Machine-learning estimates, not calculations

[ML-r2SCAN+rVV10] Y₂C (101̄4) on top of hexagonal CdSe (112̄0) (remark: this method failed a lab check: work of separation): work of separation = 1.67 J/m²
[ML-r2SCAN+rVV10] Pnma Sr2Sn(001) on I-42d ZnGeAs2(110): work of separation = 1.26 J/m²
[ML-r2SCAN+rVV10] Sn (100) on corundum-type In₂O₃ (011̄2) (remark: this method failed a lab check: a work of adhesion's change between two substrates): work of separation = 1.16 J/m²
[ML-r2SCAN+rVV10] P63/mmc V2GaC(10-10) on P42/mnm MgF2(110) (remark: this method failed a lab check: work of separation): work of separation = 0.79 J/m²
[ML-r2SCAN+rVV10] Mo₂N (001) on top of Ti₅Si₄ (001): work of separation = 3.67 J/m²
[ML-r2SCAN+rVV10] hexagonal La (0001) on top of hexagonal Co (101̄0): work of separation = 3.49 J/m²
[ML-r2SCAN+rVV10] CuZn (110) on zinc blende-type BN (110) (remark: this method failed its lab check): work of separation = 1.07 J/m²
[ML-r2SCAN+rVV10] P6/mmm YGa2(10-11) on Cmcm ZrSi(001): work of separation = 2.06 J/m²
[ML-r2SCAN+rVV10] P63/mmc Ru(0001) on Fm-3m Al(111): work of separation = 4.42 J/m²
[ML-r2SCAN+rVV10] MgB₂ (101̄1) on top of Ir (100): work of separation = 4.43 J/m²
[ML-r2SCAN+rVV10] TaB₂ (101̄1) on top of Zn (0001): work of separation = 1.77 J/m²
[ML-r2SCAN+rVV10] Pm-3m HoMg(100) on Pm-3m CsBr(100) (remark: this method failed a lab check: work of separation): work of separation = 0.43 J/m²
[ML-r2SCAN+rVV10] BaSnF₆ (112̄0) on top of CoF₂ (110): work of separation = 0.85 J/m²
[ML-r2SCAN+rVV10] Cmcm Sr3Sn2O7(100) on F-43m BeTe(100): work of separation = 1.71 J/m²
[ML-r2SCAN+rVV10] Ni (001) on MgB-terminated MgB₂ (101̄4) (remark: this method has passed no lab check, and failed one on pairs that react): work of separation = 3.67 J/m²
[ML-r2SCAN+rVV10] AlInN₂ (110) [wurtzite (10-10)] on top of La₂Pd₂O₅ (100): work of separation = 2.07 J/m²
[ML-r2SCAN+rVV10] Al (100) on top of ScTe (101̄3): work of separation = 1.71 J/m²
[ML-r2SCAN+rVV10] ScGe (010) on top of SnSe₂ (0001) (remark: this method failed a lab check: work of separation): work of separation = 1.63 J/m²
[ML-r2SCAN+rVV10] Ti₂N (111) on top of ZnV₂O₆ (001) (remark: this method failed a lab check: work of separation): work of separation = 3.3 J/m²
[ML-r2SCAN+rVV10] Co₂AlSi₂ (0001) on top of V₃Ge (111): work of separation = 4.72 J/m²
[ML-r2SCAN+rVV10] Sr (001) on Ta₂Si (101) (remark: this method has passed no lab check, and failed one on pairs that react): work of separation = 1.64 J/m²
[ML-r2SCAN+rVV10] CuAu (001) on top of Ni₃B (010): work of separation = 4.22 J/m²
[ML-r2SCAN+rVV10] fcc Co (111) on top of BP (110) (remark: this method failed a lab check: work of separation): work of separation = 3.05 J/m²
[ML-r2SCAN+rVV10] P63/mmc ScAl3C3(0001) on Fm-3m Na2O(111): work of separation = 2.19 J/m²
[ML-r2SCAN+rVV10] Ti₆Ge₅ (110) on top of hexagonal NbN (101̄0): work of separation = 2.66 J/m²
[ML-r2SCAN+rVV10] Ag (110) on top of Ir (110): work of separation = 3.17 J/m²
[ML-r2SCAN+rVV10] BaCu₂S₂ (001) on top of CaCl₂ (110): work of separation = 0.84 J/m²
[ML-r2SCAN+rVV10] Hf₃AlN (001) on top of RbAu (110) (remark: this method failed a lab check: work of separation): work of separation = 1.7 J/m²
[ML-r2SCAN+rVV10] CuAlSe₂ (101) on top of AgAlO₂ (101̄0): work of separation = 1.05 J/m²
[ML-r2SCAN+rVV10] TmAu (100) on top of SiO₂ (110) (I4̄2d) (remark: this method failed a lab check: work of separation): work of separation = 2.94 J/m²
[ML-r2SCAN+rVV10] TiSi (210) on top of V₃B₄ (001): work of separation = 3.9 J/m²
[ML-r2SCAN+rVV10] LiZn (110) on top of InGaAs₂ (100) [zincblende (110)] (remark: this method failed a lab check: work of separation): work of separation = 1.74 J/m²